Surrogate-model predictions:

ML-r²SCAN with HSE06 band edges predicts that VAu2 on GaAs(110) (remark: this method failed a lab check) has an electron barrier of 0.74 eV.

ML-r²SCAN with HSE06 band edges gives PdSn3 on O-terminated diamond(111) (remark: this method failed a lab check) an electron barrier of 4.27 eV.

ML-r²SCAN with HSE06 band edges predicts that a LaOs₂ contact to Si (111), with interfacial S (remark: this method failed a lab check) has an electron barrier of 0.44 eV.

ML-r²SCAN with HSE06 band edges gives a NbAu₂ contact to 4H-SiC (0001) (remark: this method failed a lab check) an electron barrier of 1.51 eV.

ML-r²SCAN with HSE06 band edges predicts that a PtSb contact to ZnO (101̄0) (remark: this method failed a lab check) has an electron barrier of 0.19 eV.

ML-r²SCAN with HSE06 band edges predicts that a WC contact to O-terminated diamond (001) (remark: this method failed a lab check) has an electron barrier of 3.14 eV.

ML-r²SCAN with HSE06 band edges gives a LaZn₅ contact to H-terminated diamond (110) (remark: this method failed a lab check) an electron barrier of 4.57 eV.

ML-r²SCAN with HSE06 band edges predicts that Mo3Ga on Si(001) (remark: this method failed a lab check) has an electron barrier of 0.47 eV.

ML-r²SCAN with HSE06 band edges predicts that a Ta₂Co contact to In₂AsP (110) (remark: this method failed a lab check) has an electron barrier of -0.06 eV.

ML-r²SCAN with HSE06 band edges predicts that an YAu contact to O-terminated diamond (111) (remark: this method failed a lab check) has an electron barrier of 4.48 eV.

ML-r²SCAN with HSE06 band edges gives a VN contact to AlGaN₂ (0001) (remark: this method failed a lab check) an electron barrier of 1.87 eV.

ML-r²SCAN with HSE06 band edges predicts that a Ti₂AlC contact to β-Ga₂O₃ (2̄01) (remark: this method failed a lab check) has an electron barrier of -0.40 eV.

ML-r²SCAN with HSE06 band edges gives a TaCo₂Ga contact to AlN (0001) (remark: this method failed a lab check) an electron barrier of 2.32 eV.

ML-r²SCAN with HSE06 band edges predicts that a Sc contact to GaN (0001) (remark: this method failed a lab check) has an electron barrier of 1.24 eV.

ML-r²SCAN with HSE06 band edges predicts that Ti2N on diamond(110) (remark: this method failed a lab check) has an electron barrier of 4.34 eV.

ML-r²SCAN with HSE06 band edges predicts that a CoGa₃ contact to c-BN (001) (remark: this method failed a lab check) has an electron barrier of 3.19 eV.

ML-r²SCAN with HSE06 band edges predicts that a ZrCu₅ contact to β-Ga₂O₃ (001) (remark: this method failed a lab check) has an electron barrier of 0.08 eV.

ML-r²SCAN with HSE06 band edges gives YPd3 on AlGaN2(000-1) (remark: this method failed a lab check) an electron barrier of 2.14 eV.

ML-r²SCAN with HSE06 band edges gives NbRh3 on InGaAs2(001) (remark: this method failed a lab check) an electron barrier of 0.02 eV.

ML-r²SCAN with HSE06 band edges predicts that a PdCu₃ contact to BeTe (110) (remark: this method failed a lab check) has an electron barrier of 1.76 eV.

ML-r²SCAN with HSE06 band edges gives a MgPd contact to GaAs (110) (remark: this method failed a lab check) an electron barrier of 0.64 eV.

ML-r²SCAN with HSE06 band edges gives a Mg₂La contact to ZnO (0001) (remark: this method failed a lab check) an electron barrier of -0.18 eV.

ML-r²SCAN with HSE06 band edges predicts that Gd3Si5 on 4H-SiC(0001) (remark: this method failed a lab check; 4f levels left out) has an electron barrier of 1.04 eV.

ML-r²SCAN with HSE06 band edges predicts that a CoSn₂ contact to α-Ga₂O₃ (112̄0) (remark: this method failed a lab check) has an electron barrier of 0.72 eV.

ML-r²SCAN with HSE06 band edges predicts that an ErZn₁₂ contact to N-terminated diamond (110) (remark: this method failed a lab check; 4f levels left out) has an electron barrier of 2.39 eV.

ML-r²SCAN with HSE06 band edges predicts that CuTe on GaN(10-10) (remark: this method failed a lab check) has an electron barrier of 1.34 eV.

ML-r²SCAN with HSE06 band edges predicts that a Nb₂AlC contact to AlSb (001) (remark: this method failed a lab check) has an electron barrier of 0.84 eV.

ML-r²SCAN with HSE06 band edges gives a LaCu₂ contact to 4H-SiC (0001) (remark: this method failed a lab check) an electron barrier of 1.24 eV.

ML-r²SCAN with HSE06 band edges predicts that a Ti₃Cu₄ contact to 6H-SiC (0001) (remark: this method failed a lab check) has an electron barrier of 0.94 eV.

ML-r²SCAN with HSE06 band edges predicts that a Zr₃Ga₂ contact to CdS (0001̄) (remark: this method failed a lab check) has an electron barrier of 0.27 eV.

ML-r²SCAN with HSE06 band edges predicts that a Rh₂Sn contact to ZnO (101̄0) (remark: this method failed a lab check) has an electron barrier of 0.16 eV.

ML-r²SCAN with HSE06 band edges gives a Ti₂Ga contact to AlN (0001̄) (remark: this method failed a lab check) an electron barrier of 1.19 eV.